Q: What does ML-r²SCAN+rVV10 with HSE06 band edges give for a cubic Ag(100) contact on tetragonal PdSe(001) (remark: this method failed a lab check)?
A: The electron barrier height is 0.17 eV.

Q: What does ML-r²SCAN+rVV10 with HSE06 band edges give for P4/mmm FePt(101) on R-3m RbHoS2(10-14) (remark: this method failed a lab check; 4f levels left out)?
A: The electron barrier height is 0.93 eV.

Q: What does ML-r²SCAN+rVV10 with HSE06 band edges give for a cubic Al(110) contact on trigonal CaMg2As2(0001) (remark: this method failed a lab check)?
A: The electron barrier height is 0.91 eV.

Task: estimate the ML-r²SCAN+rVV10 with HSE06 band edges result for a cubic TmIn3(111) contact on cubic Ge(100) (remark: this method failed a lab check; 4f levels left out).
Answer: electron barrier height 0.59 eV

Q: What does ML-r²SCAN+rVV10 with HSE06 band edges give for a cubic Co(111) contact on cubic SiGe(110) (remark: this method failed a lab check)?
A: The electron barrier height is 0.67 eV.

Task: estimate the ML-r²SCAN+rVV10 with HSE06 band edges result for a cubic ErSb(100) contact on trigonal GeO2(10-11) (remark: this method failed a lab check; 4f levels left out).
Answer: electron barrier height 0.82 eV

Task: estimate the ML-r²SCAN+rVV10 with HSE06 band edges result for a cubic NbN(100) contact on trigonal SrMg2Bi2(0001) (remark: this method failed a lab check).
Answer: electron barrier height 0.40 eV

Task: estimate the ML-r²SCAN+rVV10 with HSE06 band edges result for P6/mmm ThIr5(0001) on I41/a ZrGeO4(001) (remark: this method failed a lab check).
Answer: electron barrier height 1.63 eV

Q: What does ML-r²SCAN+rVV10 with HSE06 band edges give for a trigonal Sc2C(01-11) contact on TiO2(110) (P4_2/mnm) (remark: this method failed a lab check)?
A: The electron barrier height is 0.34 eV.

Q: What does ML-r²SCAN+rVV10 with HSE06 band edges give for a hexagonal TaS2(0001) contact on trigonal BaMg2Sb2(0001) (remark: this method failed a lab check)?
A: The electron barrier height is 1.15 eV.

Task: estimate the ML-r²SCAN+rVV10 with HSE06 band edges result for a hexagonal Re(10-11) contact on tetragonal BaTiO3(100) (remark: this method failed a lab check).
Answer: electron barrier height 0.25 eV

Task: estimate the ML-r²SCAN+rVV10 with HSE06 band edges result for a tetragonal NbGa3(101) contact on monoclinic CaGa4O7(100) (remark: this method failed a lab check).
Answer: electron barrier height 1.12 eV

Q: What does ML-r²SCAN+rVV10 with HSE06 band edges give for a cubic Ag(100) contact on hexagonal WSe2(0001) (remark: this method failed a lab check)?
A: The electron barrier height is 0.44 eV.

Q: What does ML-r²SCAN+rVV10 with HSE06 band edges give for a trigonal Sb2Te(0001) contact on cubic YPtSb(110) (remark: this method failed a lab check)?
A: The electron barrier height is 0.72 eV.

Q: What does ML-r²SCAN+rVV10 with HSE06 band edges give for Pbcn FeAl3Si2(001) on R-3m GeSb2Te4(0001) (remark: this method failed a lab check)?
A: The electron barrier height is -0.02 eV.

Q: What does ML-r²SCAN+rVV10 with HSE06 band edges give for a monoclinic CuAl(001) contact on rhombohedral Ba3V2O8(01-12) (remark: this method failed a lab check)?
A: The electron barrier height is 0.76 eV.